Machine-learning estimates for materials that may not exist:

Compound, Symmetry, Case, Functional, Result
Ba₄Ga₆O₁₃, "Iba2, #45", T = 300 K, ML-r2SCAN, isotopically pure lattice thermal conductivity 1.4 W/mK
BaSn2Sb2, I4/mmm, -, ML-r2SCAN+rVV10, predicted electronic band gap 0.0 eV